# Output of a DFT surrogate for known or invented materials

formula	symmetry	functional	RI at 589 nm (polarization ⊥ c)
ordered K₁.₅Na₀.₅CrO₄	No. 164	ML-r2SCAN shifted to the HSE06 gap	1.90
Cs6Ba2ICl6F3	P4mm	ML-r2SCAN shifted to the HSE06 gap+SOC	1.64
Rb8Tl16SbAs7O32	I-42m	ML-r2SCAN shifted to the HSE06 gap	2.13
NiTaNbO₆	No. 102	ML-r2SCAN+U shifted to the HSE06 gap	2.30
Ba3Zr2S7	P42/mnm	ML-r2SCAN shifted to the HSE06 gap+SOC	3.12
Sr₃In₂Te₂Se₄	No. 166	ML-r2SCAN shifted to the HSE06 gap+SOC	2.77
TmBi₂O₄I	No. 123	ML-r2SCAN shifted to the HSE06 gap	2.59
FrPbI₂Br	No. 123	ML-r2SCAN+rVV10 shifted to the HSE06 gap	2.58
gallium iron oxide	No. 148	ML-r2SCAN+U shifted to the HSE06 gap	2.21
MnAs₂O₄	No. 141	ML-r2SCAN+U shifted to the HSE06 gap	1.97
BaZn7Pd8F48	R-3	ML-r2SCAN shifted to the HSE06 gap	1.82
Na₃Sr₃IO₈	No. 166	ML-r2SCAN shifted to the HSE06 gap	1.75